# Approximate values from a learned model for possibly hypothetical materials (not simulated directly)

Calculations on P-3m1 MgBe2N2(10-11) on Pm-3m LaAlO3(110) with ML-r2SCAN+rVV10 (remark: this method failed a lab check) yield a work of separation W<sub>sep</sub> of 0.96 J/m².
With ML-r2SCAN, we obtain for Sn in Ti at 400 K an intergranular segregation free energy of -0.24 eV.